- CuF5Zn (P21/c, No. 14): ML-r2SCAN longitudinal wave velocity 4.6 km/s